ML estimates for real and hypothetical materials (not calculations)

When GaPbO₃ (space group #148) is calculated with ML-r2SCAN+rVV10, the predicted lowest direct bandgap is 1.62 eV. We ran ML-HSE06+D3 on Pb2US5 (space group Pbcn) and found that its predicted lowest direct bandgap is 1.70 eV. When Ti₈Er₃NdO₂₂ (space group #167) is calculated with ML-HSEsol (remark: 4f levels left out), the predicted lowest direct bandgap is 4.25 eV. We ran ML-r2SCAN+U on TiZrCu₂O₅ (space group #8) and found that its predicted lowest direct bandgap is 1.65 eV. When K(NH3)2Cl (space group C2/c) is calculated with ML-HSE06 hybrid DFT, the predicted lowest direct bandgap is 6.05 eV. When GaKGe₂Si₅As₂ (space group #156) is calculated with ML-HSE06 hybrid DFT, the predicted lowest direct bandgap is 1.14 eV. When VMgO₃ (space group #148) is calculated with ML-HSE06 hybrid DFT, the predicted lowest direct bandgap is 2.79 eV. We ran ML-r2SCAN meta-GGA on Na5Pr2Ho3F20 (space group Pm) (remark: 4f levels left out) and found that its predicted lowest direct bandgap is 7.65 eV. When ordered Cd₀.₂₅Zn₀.₇₅Te (space group #13) is calculated with ML-r2SCAN+rVV10, the predicted lowest direct bandgap is 1.40 eV. When Pd₃Ra₂O₈ (space group #12) is calculated with ML-HSE06 hybrid DFT, the predicted lowest direct bandgap is 2.45 eV. We ran ML-HSE06 hybrid DFT on ZrNaRbS₃ (space group #15) and found that its predicted lowest direct bandgap is 2.99 eV. We ran ML-HSE06 hybrid DFT on ordered LiMg₃InTe₂.₅S₂.₅ (space group #3) and found that its predicted lowest direct bandgap is 2.59 eV.